Machine-learning estimates (not calculations):

ML-r²SCAN+rVV10 run on (0001)-oriented HfNBr surface (space group R-3m) finished: surface energy = 0.15 J/m2
ML-r²SCAN+rVV10 with HSE06 band edges run on Re(10-10) contact to single-layer BiOCl (remark: this method failed a lab check) finished: n-type SBH = -0.33 eV